a HfCu8Si3S12(2-11) slab in No. 1 (from the bulk band edges) was studied in ML-DFT-HSE06, where its E_vac − E_VBM equals 6.1 eV. a nickel pyrovanadate(130) slab in No. 12 (from the bulk band edges) was studied in ML-r2SCAN+U, where its E_vac − E_VBM equals 7.9 eV. a HgAl2Be2S6(110) slab in No. 36 (from the bulk band edges) was studied in ML-DFT-r2SCAN, where its E_vac − E_VBM equals 6.6 eV. The (11-20) surface of WO3N2H4 in P3221 (from the bulk band edges) was studied in ML-r2SCAN+U, where its E_vac − E_VBM equals 7.1 eV. a Sn2Sr3S7(031) slab in No. 55 (from the bulk band edges) was studied in ML-DFT-HSE06, where its E_vac − E_VBM equals 5.6 eV. a H13C12N2ClO3(100) slab in No. 4 (from the bulk band edges) was studied in ML-DFT-r2SCAN, where its E_vac − E_VBM equals 5.5 eV. The (100) surface of LaAsS4 in C2/m (from the bulk band edges) was studied in ML-r2SCAN+rVV10, where its E_vac − E_VBM equals 6.5 eV. Within ML-DFT-HSE06, a neodymium formate(11-20) slab in No. 160 (from the bulk band edges) (remark: 4f levels left out) is found to have an E_vac − E_VBM of 7.4 eV. Within ML-DFT-HSE06, the (02-21) surface of BiScO3 in R3c (from the bulk band edges) is found to have an E_vac − E_VBM of 6.6 eV. a Ra4SeS3(101) slab in No. 12 (from the bulk band edges) was studied in ML-DFT-HSE06, where its E_vac − E_VBM equals 4.8 eV. an AgNa2RbBr4(112) slab in No. 63 (from the bulk band edges) was studied in ML-r2SCAN+rVV10, where its E_vac − E_VBM equals 5.9 eV. a SbS2(110) slab in No. 12 (from the bulk band edges) was studied in ML-r2SCAN+rVV10, where its E_vac − E_VBM equals 5.2 eV.